Estimated by a model fitted to DFT

Within surrogate r2SCAN+rVV10, a Ce(001) coating on MgWO4(−111) (remark: this method failed a lab check: a work of adhesion's change between two substrates) is found to have an ideal work of separation of 2.17 J m⁻².

an Au(111) coating on CaTiO3(001) was studied in surrogate r2SCAN+rVV10 (remark: this method failed a lab check: a work of adhesion's change between two substrates), where its ideal work of separation equals 0.71 J m⁻².

Fm-3m Pd(110) on Pnma Sb2Se3(101) was studied in surrogate r2SCAN+rVV10 (remark: this method failed a lab check: work of separation), where its ideal work of separation equals 2.42 J m⁻².

Zr3O(10-11) covered by Mo5Si3(101) was studied in surrogate r2SCAN+rVV10, where its ideal work of separation equals 3.74 J m⁻².